orthorhombic Rb3AgPb4 (Pmmn, no. 59); ML-r2SCAN shifted to the HSE06 gap; direct absorption at 589 nm: 46.3 per μm